Crystal; Space group; Functional; Lowest plasma frequency [eV]
Mg3Ag7Zn2; I4/mmm; ML-r²SCAN; 7.7